Properties predicted by machine learning (not simulated directly).

We ran ML-r²SCAN+rVV10 with HSE06 band edges on Cr5B3(001) on top of KLaO2(10-14) (remark: this method failed a lab check) and found that its n-SBH is 1.07 eV.
We ran ML-r²SCAN+rVV10 with HSE06 band edges on ZrSi2(021) on top of hexagonal BN(0001) (remark: this method failed a lab check) and found that its n-SBH is 3.36 eV.